Learned estimates of DFT results for known or invented materials (not simulated directly):

[ML-DFT-r2SCAN] tetragonal Sc4P4Se9S3 in #82, (211) face, from the bulk band edges: E_vac − E_VBM = 6.0 eV
[ML-r2SCAN+rVV10] amorphous GeTeSe (atomic ratio Ge:Te:Se = 31:23:46) (remark: a learned potential made the glass): modulus of elasticity = 17 GPa
[ML-DFT-HSE06] monoclinic CaLa2Hf7Bi3Sb4 in #10: estimated electronic band gap = 0.0 eV
[ML-r2SCAN+rVV10] Ga4GeO8(20-1) [C2/m]/W2C(101) [Pbcn] (remark: this method failed a lab check): interfacial work of separation = 1.9 J/m2
[ML-DFT-r2SCAN] monoclinic Cs2KCo(CN)6 in #14, (10-1) face, from the bulk band edges: E_vac − E_VBM = 7.8 eV
[ML-DFT-r2SCAN] Pd in Fm-3m, dilute Co solute: enthalpy of dissolution of the solute from its elemental form = -0.1 eV
[ML-BEEF-vdW, on RPBE's structures] monoclinic Y3RhTe in #11, (201) face: adsorption energy ΔE_H calculated with the BEEF-vdW functional = -0.8 eV
[ML-r2SCAN+rVV10] amorphous Si–Zr–Ca–Y–O–N (22.3 at.% Si, 9.1 at.% Zr, 3.7 at.% Ca, 1.5 at.% Y, 52.6 at.% O and 10.8 at.% N) (remark: a learned potential made the glass): ρ = 3.4 g/cm3
[ML-DFT-HSE06] Y8Si7O25(SO3) in Cm, neutral O vacancy, O-rich: E_form = 3.3 eV
[ML-r2SCAN+rVV10] amorphous HfSe (atomic ratio Hf:Se = 5:95) (remark: a learned potential made the glass): ρ = 4.4 g/cm3
[ML-r2SCAN+rVV10] amorphous GeAsSe (atomic ratio Ge:As:Se = 5:33:62) (remark: a learned potential made the glass): modulus of elasticity = 14 GPa
[ML-DFT-r2SCAN] triclinic NaNb2O2N5 in #2: effective mass of electrons = 2.2 m0
[ML-DFT-r2SCAN] monoclinic NaErP2O7 in #14 (remark: without LO-TO splitting): maximum zone-center phonon frequency (no LO-TO splitting) = 1246 cm-1
[ML-r2SCAN+rVV10] trigonal NaAlSnP2 in #156: formation energy = -0.5 eV per atom
[ML-r2SCAN+rVV10] amorphous Fe88Ta9Si3 oxide (remark: a learned potential made the glass): ρ = 5.5 g/cm3
[ML-r2SCAN+rVV10] YF3(010) [Pnma]/4H SiC(10-10), lattice match 3 (remark: this method failed a lab check): interfacial work of separation = 0.9 J/m2